# Output of a DFT surrogate

When YTa(AsO4)2(WO4) in Cc is calculated with ML-DFT (r2SCAN), the clamped-ion permittivity ε_∞ computed with the r2SCAN functional is 3.50. We ran ML-DFT (r2SCAN) on tetragonal AlCoGe in P4/nmm (remark: without LO-TO splitting) and found that its highest optical phonon frequency at Γ is 366 cm-1. We ran ML-DFT (r2SCAN) on orthorhombic Nb4Lu4GeSi3 in Amm2 and found that its E_form is -0.67 eV/atom. When the amorphous SiO2/HfO2 interface modified by an oxide layer of 75 at.% Na and 25 at.% Ag on a cation basis is calculated with ML-DFT (r2SCAN) (remark: a learned potential made the glass; this method failed a lab check; the HfO2 is largely crystalline), the ΔV_T is -1.539 V. We ran ML-DFT (r2SCAN) on the (001) surface of Pd2GaAl in P21 and found that its surface energy per unit area is 1.39 J/m^2. We ran ML-r2SCAN+rVV10 on orthorhombic PbNbAgS4 in Pnma and found that its estimated E_g is 1.16 eV. When amorphous Si50Al32Mg11Ti7 oxide is calculated with ML-DFT (r2SCAN) (remark: a learned potential made the glass), the E_form is -2.99 eV/atom. When In0.75Ga0.25As0.875P0.125/In0.5625Ga0.4375As on InP(001) is calculated with ML-HSE06 + SOC (remark: this method failed a lab check), the valence band discontinuity ΔE_v (positive if higher in In0.75Ga0.25As0.875P0.125) is -0.01 eV. When orthorhombic CrBe2Rb2SbS6 in Cmcm (300 K) is calculated with ML-DFT (r2SCAN), the κ_lat without phonon-isotope scattering is 1.83 W/mK. When Immm Sr2PdO3(101) on P6322 Ni3N(0001) is calculated with ML-r2SCAN+rVV10 (remark: this method failed a lab check), the work of separation W_sep is 1.62 J/m^2. When tetragonal Co9Ga2Al4MgGe2(100) in P4/mmm is calculated with ML-DFT (r2SCAN), the work function Φ is 4.68 eV. We ran an ML model of a dielectric-dependent hybrid + SOC on SrGeO3/PbZr0.25Ge0.75O3 on PbZr0.25Hf0.75O3(001) (remark: this method failed a lab check) and found that its conduction band discontinuity ΔE_c (positive if higher in PbZr0.25Ge0.75O3) is 1.58 eV. We ran ML-r2SCAN+U on monoclinic RhCo2Na3O6 in C2/m (remark: without LO-TO splitting) and found that its highest optical phonon frequency at Γ is 592 cm-1. When Ba2AgZn2 in Cmmm is calculated with ML-DFT (r2SCAN), the plasma frequency ω_p is 4.04 eV. We ran ML-PBE0 on rhombohedral Hf2Mg2LuF15 in R3c and found that its ε(0) is 6.31. We ran ML-hybrid DFT (HSE06) on amorphous As39Ge15Te46 (remark: a learned potential made the glass) and found that its estimated energy gap excluding band tails is 1.40 eV. When tetragonal Rb2CsI2Cl in I4/mmm is calculated with ML-r2SCAN+rVV10, the conduction-band effective mass is 0.38 mₑ. When a Pt3Rh/amorphous HfSiO4 stack is calculated with ML-DFT (r2SCAN) (remark: a learned potential made the glass), the work of adhesion W_ad for rigid separation is 0.79 J/m^2. When the (100) surface of InTaN2 in Fd-3m is calculated with ML-DFT (r2SCAN), the surface energy per unit area is 0.45 J/m^2. We ran ML-r2SCAN+rVV10 on orthorhombic TiCoRb2S4 in Fddd and found that its hole effective mass m_p* is 6.3 mₑ. We ran ML-DFT (r2SCAN) on tetragonal CrMg8 in I4/mmm and found that its E_form is 0.08 eV/atom. We ran ML-DFT (r2SCAN) on trigonal Au3Ag3Al3Nb2Zr6 in P3m1 and found that its plasma frequency ω_p is 2.04 eV. When Cs4Y2Cu3Cl13 in C2/m is calculated with ML-r2SCAN+rVV10, the hole effective mass m_p* is 8.8 mₑ. We ran ML-DFT (r2SCAN) on the (0001) surface of Mg9Si5 in P63/m and found that its surface energy per unit area is 0.87 J/m^2. We ran ML-r2SCAN+rVV10 on the PbBi2Se4 bilayer (remark: this method failed a lab check) and found that its ideal work of separation is 0.294 J/m^2. We ran ML-r2SCANh on orthorhombic Mn2CaO5 in Pnma and found that its optical permittivity ε_opt is 5.12. When a-Fe–Cr–B (65 at.% Fe, 8 at.% Cr and 27 at.% B) is calculated with ML-DFT (r2SCAN) (remark: a learned potential made the glass; the modulus is about 15% above a fully relaxed glass's), the modulus of elasticity in tension is 191 GPa. We ran ML-r2SCAN+rVV10 on the (20-1) surface of Ni15VSi8O32 in Cm and found that its surface energy per unit area is 1.75 J/m^2. We ran ML-DFT (r2SCAN) on trigonal Zr4Na4SeS7 in P-3m1 and found that its plasma frequency ω_p is 3.01 eV. We ran ML-HSE06 + SOC on the In0.375Ga0.625As–Hg0.4375Cd0.5625S heterointerface on a (001) In0.5Al0.5As substrate (remark: this method failed a lab check) and found that its conduction band discontinuity ΔE_c (positive if higher in Hg0.4375Cd0.5625S) is -0.35 eV. We ran ML-DFT (r2SCAN) on monoclinic GaAuS2 in Cc (300 K) and found that its κ_lat without phonon-isotope scattering is 3.15 W/mK. When amorphous La62Se38 oxynitride with 34% N is calculated with an ML model of a learned potential, the ρ is 5.47 g/cc.